None of the values below was calculated or measured; each is a machine-learned estimate of what the named method would yield. Some random noise has been added.

Our ML-estimated r2SCAN estimate of the work of separation (relaxed separated slabs minus the joined interface, per unit area, with the impurity on its preferred side) for HfSi2 (101) covered first with 5.3 atoms/nm² of aluminum and then with NiAl (110) (remark: not checked against measurements) is 2.2 J/m^2.
The ML-estimated r2SCAN result for the relaxed work of separation of the Au (111)/Ti-terminated Ti2SC (0001) interface after the addition of 6.5 atoms/nm² of nitrogen (remark: not checked against measurements) is 0.8 J/m^2.
The ML-estimated r2SCAN result for the relaxed separation work (lower of the values for leaving the impurity on the film or on the substrate) of the Be (0001)/B-terminated TaB2 (0001) boundary decorated with 5.2e14 atoms/cm² of boron (remark: not checked against measurements) is 1.1 J/m^2.
For the impurity-modified work of separation for Ga (010) on MgF2 (110) with oxygen at an areal density of 6.7 nm^-2 between them (remark: not checked against measurements), the ML-estimated r2SCAN value is 0.89 J/m^2.
If ML-estimated r2SCAN+rVV10 is used for a layer of Au (001) on a substrate of bixbyite-type In2O3 (110) with an amount of fluorine equivalent to 1.11 ML sandwiched between them (remark: this method failed a lab check: a work of adhesion's change between two substrates), the resulting relaxed separation energy per unit area is about 1.4 J/m^2.
Entry for the Ir (001)/rutile-type TiO2 (100) junction incorporating chlorine impurities at 9.9e14 cm⁻² (remark: this method failed a lab check: a work of adhesion's change between two substrates): ML-estimated r2SCAN+rVV10 work of separation (relaxed, with the impurity staying on whichever surface gives the lower energy) = 0.6 J/m^2.
In this work, the relaxed work of separation (cost per unit area of detaching the film, with the impurity on the more favourable face) for the RuAl (110)/W2C (101) junction incorporating 11.8 atoms/nm² of sulfur (remark: this method has passed no lab check, and failed one on pairs that react) at the ML-estimated r2SCAN+rVV10 level is 2.4 J/m^2.
What does ML-estimated r2SCAN+rVV10 give for the interfacial work of separation (both surfaces relaxed, impurity retained by the one that binds it more strongly) of Sn (100) on polar orthorhombic hafnia-type ZrO2 (210) with sulfur at 1 monolayer coverage trapped beneath the film (remark: this method failed a lab check: a work of adhesion's change between two substrates)? 0.5 J/m^2.
The ML-estimated r2SCAN prediction for the work of separation after relaxation of Ta2O5 (110) coated with Ir (001), with a sheet density of 9.5e14 manganese atoms per cm² at the boundary (remark: not checked against measurements) is 2.2 J/m^2.
ML-estimated r2SCAN+rVV10 | the Ti (0001)/AlF3 (10-10) boundary decorated with 8.3e14 fluorine atoms per square centimetre (remark: this method failed a lab check: a work of adhesion's change between two substrates) | relaxed work of separation | about 0.7 J/m^2
For the work of separation (relaxed separated slabs minus the joined interface, per unit area, with the impurity on its preferred side) of an overlayer of TiN (001) on Ni2B (101) with a sheet density of 6.3e14 chlorine atoms per cm² at the buried interface (remark: not checked against measurements), ML-estimated r2SCAN yields about 0.7 J/m^2.
For reference, the ML-estimated r2SCAN work of separation (relaxed separated slabs minus the joined interface, per unit area, with the impurity on its preferred side) for Os (0001) bonded to C54-type TiSi2 (010) with nitrogen impurities at 1.1e15 cm⁻² in between (remark: not checked against measurements) is 1.57 J/m^2.
The ML-estimated r2SCAN+rVV10 work of separation for a layer of CuZn (110) on a substrate of Ni2Si (210) with nitrogen at 7.3 atoms per nm² sandwiched between them (remark: this method has passed no lab check, and failed one on pairs that react) is 2.58 J/m^2.
